Estimated by a model fitted to DFT

| formula | symmetry | case | theory | migration barrier [eV] |
|---|---|---|---|---|
| monoclinic ZrO2 | P2_1/c | migration of the vanadium interstitial, 2+ charge state | ML-HSE | 2.77 |
| β-Ga2O3 | C2/m | migration of the W interstitial, 1+ charge state | surrogate r²SCAN | 0.95 |
| rock-salt MgO | Fm-3m | migration of the Pt interstitial, neutral charge state | surrogate HSE | 0.87 |
| polar orthorhombic HfO2 | Pca2_1 | migration of the Cr interstitial, 2+ charge state | surrogate r²SCAN | 2.72 |